These calculated values have been blurred a little, so none is exact.

Approximate r2SCAN (VASP, relaxed) predicts the segregation energy from the bulk for the Se-on-Si defect in atomic layer 1 (site 1, next to 4 Si atoms) of the Si/amorphous Ni₀.₅₀Si₀.₅₀ junction, sample 3 to be -1.41 eV.
We report the approximate r2SCAN (VASP, relaxed, force limit: 0.01) segregation energy from the bulk for P_Si at the a-Ti₀.₅₀(Si,Ge)0.50/Si₀.₅Ge₀.₅ contact (sample 11, plane 2, site 2, neighbours: 3 Ge, 1 Si) as -0.39 eV.
For the segregation energy from the bulk for the In-on-Si defect in atomic layer 3 (site 4, next to 4 Si atoms) of the Si/amorphous Ti₀.₅₀Si₀.₅₀ junction, sample 3, the approximate r2SCAN (VASP, relaxed, spin orbit: False) value is about -1.02 eV.
Density functional theory with approximate HSE06 + SOC puts the segregation energy from the bulk for B in a void of the film (site 3, with 3 Ti, 4 Ge and 1 Si as neighbours) at a contact of amorphous Ti0.50(Si,Ge)0.50 on Si0.5Ge0.5, sample 16 at -0.04 eV.
Within approximate r2SCAN (VASP, relaxed, spin orbit: False), the segregation energy from the bulk for a substitutional indium impurity at the amorphous-Ti₀.₅₀Si₀.₅₀-on-Si contact (sample 11, atomic plane 3, Si site 4, first shell of 1 Ti and 4 Si) comes to about -0.9 eV.
[approximate r2SCAN (VASP, relaxed, spin orbit: False)] The segregation energy from the bulk for the Sb-doped a-Ti₀.₅₀(Si,Ge)0.50/Si₀.₅Ge₀.₅ contact (sample 9, dopant on Ge site 4 in plane 4, with 1 Ge and 3 Si neighbors) is about -0.70 eV.
The segregation energy from the bulk for P for Si in plane 5 (site 3, with 4 Si as neighbours) at a contact of amorphous Ti0.50Si0.50 on Si, wide sample 3, according to approximate r2SCAN (VASP, unrelaxed), is -0.20 eV.
We report the approximate HSE06 + SOC segregation energy from the bulk for the B-on-Si defect in atomic layer 3 (site 1, next to 4 Si atoms) of the Si/amorphous Ti₀.₃₃Si₀.₆₇ junction, sample 4 as about -0.81 eV.
For the Al-on-Si defect in atomic layer 2 (site 2, next to 4 Si atoms) of the Si/amorphous Ti₀.₃₃Si₀.₆₇ junction, sample 4, the segregation energy from the bulk expected from approximate HSE06 (VASP, unrelaxed, k points: 2) is -0.6 eV.
The table lists the approximate HSE06 (Ansatz, unrelaxed, k points: 2) segregation energy from the bulk for the B-on-Si defect in atomic layer 3 (site 2, next to 4 Si atoms) of the Si/amorphous Ti₀.₅₀Si₀.₅₀ junction, sample 16 as -0.38 eV.
Result for Ga in a void of the film (site 1, with 4 Ge as neighbours) at a contact of amorphous Ti0.50Ge0.50 on Ge, sample 4, approximate HSE06 + SOC level, segregation energy from the bulk: 0.25 eV.
Next is P replacing Ge at site 4 of an amorphous Ti₀.₃₃(Si,Ge)0.67 film in contact with Si₀.₅Ge₀.₅ (sample 4, coordination: 2 Ti, 3 Ge, 1 Si), where approximate HSE06 + SOC puts the segregation energy from the bulk at about -0.7 eV.
